# Properties predicted by machine learning (not first-principles results)

* Rh2Ca2O2S3 [Cc]: ML-DFT (r2SCAN) predicted band-gap energy 0.96 eV